Values estimated by a neural network for known or invented materials (not first-principles results)

Calculations on In₂Mg₃S₆ [P3m1, No. 156] with ML-r2SCAN yield a bulk modulus of 39 GPa.

With ML-r2SCAN, we obtain for W₃Ir₅MoZn [P4/mmm, No. 123] a bulk modulus of 320 GPa.

With ML-PBEsol, we obtain for Al₉Co₂La [P6/mmm, No. 191] a bulk modulus of 98 GPa.

With ML-r2SCAN, we obtain for SrY₉In₇Si₉Ni₃ [P6̄m2, No. 187] a bulk modulus of 79 GPa.

Calculations on K2CaCl4 [I4/mmm] with ML-r2SCAN yield a bulk modulus of 22 GPa.

With ML-r2SCAN, we obtain for Pd₂Rh₃Nb [P3̄m1, No. 164] a bulk modulus of 238 GPa.

Calculations on SrY2Mn5Si7 [I-4] with ML-r2SCAN yield a bulk modulus of 88 GPa.

Calculations on Sr14HfIn7Ag14W3 [R-3m] with ML-r2SCAN yield a bulk modulus of 42 GPa.

Calculations on YAsS3 [Ama2] with ML-r2SCAN+rVV10 yield a bulk modulus of 23 GPa.

With ML-r2SCAN+U, we obtain for Sc₃TeO₆ [R3̄, No. 148] a bulk modulus of 153 GPa.

With ML-r2SCAN, we obtain for LiCa2ReN4 [P21/m] a bulk modulus of 83 GPa.

Calculations on Zn₅TaTi₆ [Immm, No. 71] with ML-r2SCAN yield a bulk modulus of 125 GPa.

With ML-r2SCAN, we obtain for ReZn2 [I4/mmm] a bulk modulus of 172 GPa.

Calculations on ordered Na₀.₅Li₁.₅Sc₂Sn₃PbO₁₂ [P1̄, No. 2] with ML-r2SCAN yield a bulk modulus of 114 GPa.

Calculations on AuPt₂Sc [P4/mmm, No. 123] with ML-r2SCAN+rVV10 yield a bulk modulus of 205 GPa.

With ML-r2SCAN+U, we obtain for Mn₃HgO₇ [P1̄, No. 2] a bulk modulus of 95 GPa.

Calculations on NbTa₆Ge₃B₂ [Pmn2₁, No. 31] with ML-r2SCAN yield a bulk modulus of 220 GPa.

With ML-r2SCAN+rVV10, we obtain for Pb₂MgDy₆SbS₁₄ [Pm, No. 6] a bulk modulus of 67 GPa.

Calculations on Ca10Sc15Sb12P8 [P21/c] with ML-r2SCAN+rVV10 yield a bulk modulus of 63 GPa.

With ML-r2SCAN+rVV10, we obtain for TaRh₂Te₂ [Pnma, No. 62] a bulk modulus of 53 GPa.

With ML-r2SCAN, we obtain for Cs2Mo3O9(SO3) [P63] a bulk modulus of 42 GPa.

Calculations on C₈H₁₆GeN₄Na₂O₄S₂ [P2₁/c, No. 14] with ML-r2SCAN+rVV10 yield a bulk modulus of 17 GPa.

Calculations on NbDy₃O₇ [C222₁, No. 20] with ML-r2SCAN yield a bulk modulus of 155 GPa.

With ML-r2SCAN, we obtain for Ta₃Zr₂YC₆ [C2/m, No. 12] a bulk modulus of 262 GPa.

Calculations on MnNaCa₂O₆ [P2₁/c, No. 14] with ML-r2SCAN yield a bulk modulus of 108 GPa.

Calculations on YSbSe₂F₆ [P1̄, No. 2] with ML-r2SCAN+U+rVV10 yield a bulk modulus of 35 GPa.

Calculations on Mn₃La₅N₈ [Pmmm, No. 47] with ML-r2SCAN yield a bulk modulus of 139 GPa.

With ML-r2SCAN+rVV10, we obtain for Ca3Ta2Cu2O9 [P-3m1] a bulk modulus of 128 GPa.

Calculations on ScPd3(PO4)3 [Imma] with ML-r2SCAN+U yield a bulk modulus of 111 GPa.

Calculations on Sr3FeCoMoO8 [P222] with ML-r2SCAN+U yield a bulk modulus of 142 GPa.

With ML-r2SCAN+rVV10, we obtain for NaK₂Cs₃I₆ [C2/m, No. 12] a bulk modulus of 12 GPa.

With ML-r2SCAN+rVV10, we obtain for MnRuMg₂ [R3m, No. 160] a bulk modulus of 79 GPa.